formula, symmetry, case, theory, remark, result
SrTeS3, Pna21, -, ML-r2SCAN, -, effective mass of electrons 0.70 m_e
Sc3CaO3N, Pm-3m, "neutral O-site vacancy (V_O), O-rich", ML-r2SCAN, -, E_form 6.79 eV
melt-quenched amorphous Al25Co47Nb23Ta5, -, -, ML-r2SCAN, a learned potential made the glass, density ρ 7.91 g/cm³
amorphous Ti54Si46 oxide, -, -, an ML model of a learned potential, -, density ρ 3.05 g/cm³
CoSrSi2O6 (010) surface, C2/c, from the bulk band edges, ML-r²SCAN+U, -, VBM depth below vacuum 6.17 eV
glassy Si0.52Mg0.48O1.52, -, -, ML-HSE06, a learned potential made the glass, estimated energy gap including band tails 5.39 eV
a-Sr0.6Si0.4O1.02N0.25 deposited on 4H-SiC, -, -, ML-r²SCAN with hybrid band edges, a learned potential made the glass; this method failed a lab check, conduction band offset (Sr0.6Si0.4O1.02N0.25 minus 4H-SiC) 0.67 eV
Y2S3, R-3c, interstitial Li, ML-r²SCAN with HSE06 band edges, further charges may be stable, ε(+/0) − Ev 3.27 eV
amorphous Ta52Mo48 oxide, -, -, ML-r²SCAN+rVV10, a learned potential made the glass, ΔEf -2.67 eV atom⁻¹
Cr2CaB2 (001) surface, Fddd, -, ML-r2SCAN, -, meta-GGA (r2SCAN) adsorption energy for *F -2.92 eV
Ga2Pt2Ba, P4/nmm, -, ML-r2SCAN, -, estimated band gap 0.00 eV
interface of β-Al0.25In0.25Ga1.5O3 with β-(AlxIn1−x)2O3 (x = 0.75) on a (010) β-Al0.5In0.5GaO3 substrate, -, -, an ML model of a dielectric-dependent hybrid + spin-orbit coupling, this method failed a lab check, band offset CBM(β-Al1.5In0.5O3) − CBM(β-Al0.25In0.25Ga1.5O3) 0.81 eV
interface of InAs with CdSe on a (001) InP substrate, -, -, ML-HSE06 + spin-orbit coupling, this method failed a lab check, band offset VBM(InAs) − VBM(CdSe) 0.84 eV
NaFrS, P-62m, -, ML-rev-vdW-DF2, -, estimated band gap 1.86 eV
MoAl2O5, P63/mmc, -, ML-r2SCAN, -, ΔEf -2.70 eV atom⁻¹
CdZnTe2 (100) [zincblende (110)] on a BaWO4 (001) substrate, -, -, ML-r²SCAN+rVV10 with HSE06 band edges, -, band offset VBM(CdZnTe2) − VBM(BaWO4) 3.28 eV
Ga8Ag3 (210) surface, Pm-3m, -, ML-r²SCAN+rVV10, -, workfunction 4.31 eV
1L-GaTe/Ru (10-11) interface, -, -, ML-r²SCAN+rVV10, -, unrelaxed work of adhesion 1.46 J m-2
AlGaN2 (0001) with a Ti3Rh5 overlayer, -, -, ML-r2SCAN, -, interfacial energy 1.73 J m-2
Rh2PdPt6, R-3, -, ML-r2SCAN, -, ħω_p 5.64 eV
SrVS2(PS4), P21/c, (100) surface, ML-r2SCAN, -, E_surf 0.19 J m-2
"AuPt electrode on a-Al2O3, interfacial oxygen 7 nm⁻²", -, -, ML-r2SCAN, a learned potential made the glass; this method failed a lab check, gate electrode EWF 6.49 eV
Ga3PdLa4, Pmm2, -, ML-r2SCAN, -, compression modulus 54 GPa
Pd(111) on ThO2(111) (fluorite structure), -, -, ML-r²SCAN+rVV10, this method failed a lab check, interfacial cleavage energy 1.33 J m-2